Machine-learning estimates, not calculations

With ML-estimated HSE06, we obtain for a V_Ge vacancy beside Pt replacing a Ge atom in α-Ge a binding energy, neutral complex from neutral partners of 1.65 eV. Calculations on a complex of B substituting for Si and Sb replacing a Si atom in orthorhombic Si2N2O with ML-HSE06 yield a binding energy (positive if they attract) (Fermi level at the valence band's top) of 0.17 eV. With surrogate HSE06, we obtain for the P_As-Ni_i complex in CuAu-I ordered InGaAs2 in P-4m2 (an ordered alloy) (remark: shallow levels aren't counted) a ε(+1/0) above the valence band maximum of 0.09 eV. Calculations on the Cl_N-Mo_Al complex in 2H-AlN with ML-estimated HSE06 yield a binding energy (positive if they attract) (between neutral defects) of 2.75 eV. With ML-estimated HSE06, we obtain for the first-neighbour pair formed by the O-on-N substitution and the Be_i defect in beta-Si3N4 a pair binding energy at total charge -1 of 1.81 eV. Calculations on In occupying one Hf site and Co at an interstitial site on neighbouring sites in monoclinic HfO2 with ML-HSE06 (remark: shallow levels aren't counted) yield a (0/-1) level measured from the valence band maximum of 4.28 eV. Calculations on substitutional Pd on the Si sublattice paired with Pt at a C site in 4H-SiC with ML-estimated HSE06 yield a binding energy of the complex formed via Pd_Si(+1) + Pt_C(+2) → Pd_Si–Pt_C(+3) of 2.09 eV. With surrogate HSE06, we obtain for B on Al's site next to Fe on Al's site in θ-Al2O3 in C2/m (remark: shallow levels aren't counted) a transition level below conduction band (0/-1) of 2.71 eV. With estimated HSE06, we obtain for a complex of the Li-on-Ga substitution and P at a site normally held by Ga at nearest-neighbour separation in β-Ga2O3 in C2/m (remark: shallow levels aren't counted) a (+2/+1) level measured from the valence band maximum of 0.8 eV. Calculations on As on Si's site next to Au on Si's site in zinc-blende SiGe in F-43m (an ordered alloy) with estimated HSE06 (remark: shallow levels aren't counted) yield a +1/0 charge-state transition energy above the VBM of 0.12 eV. With ML-HSE06, we obtain for migration of interstitial tungsten in ZrO2 in P42/nmc (tetragonal, charge +1) a migration barrier of 2.04 eV. Calculations on a nearest-neighbor pair of a Na_i interstitial and Sr on the Si site in α-quartz SiO2 in P3221 with surrogate HSE06 (remark: shallow levels aren't counted) yield a +1/0 thermodynamic level (from VBM) of 1.64 eV. Calculations on As on Mo's site next to K on Mo's site in bulk 2H-MoS2 with ML-estimated HSE06 (remark: shallow levels aren't counted) yield a -1/-2 level, VBM-referenced of 0.68 eV. With ML-predicted HSE06, we obtain for the N_O-C_i complex in periclase (MgO) (remark: shallow levels aren't counted) a 0/-1 level below the conduction band minimum of 2.19 eV. Calculations on substitutional Hf on the Y sublattice diffusing with a Y vacancy in charge state -2 in Y2O3 (bixbyite) with estimated r2SCAN yield a long-range migration barrier of 3.19 eV. With estimated HSE06, we obtain for Y occupying one In site and the O_P substitutional defect side by side in zinc-blende InP an energy gain upon O_P(+1) + Y_In(0) → O_P–Y_In(+1) of 0.6 eV. Calculations on Ge at a site normally held by Si adjacent to interstitial K in diamond cubic Si in Fd-3m with ML-predicted HSE06 yield a binding energy, neutral complex from neutral partners of 0.05 eV. With estimated HSE06, we obtain for O on Se's site next to interstitial Mn in zinc-blende ZnSe a binding energy in the neutral charge state of 0.39 eV. Calculations on the C_N-P_B complex in h-BN in P63/mmc with surrogate HSE06 yield an energy lowering upon pairing, C_N(-1) + P_B(+1) → C_N–P_B(0) of 2.26 eV. Calculations on the 1NN complex of substitutional Sb on the Ge site with Y occupying one Ge site in rutile GeO2 with surrogate HSE06 (remark: shallow levels aren't counted) yield a +1/0 charge-state transition energy above the VBM of 0.34 eV. With ML-HSE06, we obtain for the N-on-O substitution with the Ti-on-In substitution as its nearest neighbour in bixbyite In2O3 (remark: shallow levels aren't counted) a distance of the +3/+2 level below the conduction band of 1.43 eV. Calculations on N at a site normally held by O next to a single Be atom replacing Sn in rutile SnO2 with surrogate HSE06 yield a binding energy (Fermi level at mid-gap) of 2.15 eV. With surrogate HSE06, we obtain for Ga on Sn's site next to La on Sn's site in alpha-SnO a binding energy for E_F pinned at mid-gap of 0.44 eV. With ML-HSE06, we obtain for Hf substituting for Zn beside a Cu_Zn substitution in wurtzite ZnO a pair binding energy at total charge +1 of 0.81 eV.